These calculated values have been blurred a little, so none is exact

monoclinic HfO2, La-for-Hf substitution adjacent to Cu in an interstitial position
functional: approximate DFT-HSE06
transition level below conduction band (+2/+1): 4.83 eV

bixbyite Y2O3, Si-for-Y substitution adjacent to an O vacancy defect
functional: approximate DFT-HSE06
transition level below conduction band (-1/-3): 0.26 eV

wurtzite AlN, B-for-Al substitution adjacent to an Y-for-Al substitution
functional: approximate DFT-HSE06
transition level below conduction band (+1/0): 4.41 eV

corundum (Al2O3), Ca-for-Al substitution
functional: approximate DFT-HSE06
transition level below conduction band (+1/0): 7.66 eV